| Compound | Theory | Remark | Static dielectric constant |
|---|---|---|---|
| amorphous 43.7ZrO2–32.2ZnO–14.9La2O3–9.2TiO2 (mol%) | ML-r²SCAN | a learned potential made the glass | 22.4 |
| amorphous 62.6La2O3–37.4MgO (mol%) | ML-r²SCAN | a learned potential made the glass | 24.5 |
| a-Si0.61Ba0.39O0.788N0.548 | ML-r²SCAN | a learned potential made the glass | 11.4 |
| amorphous Lu52In48 oxide | ML-r²SCAN | a learned potential made the glass | 16.0 |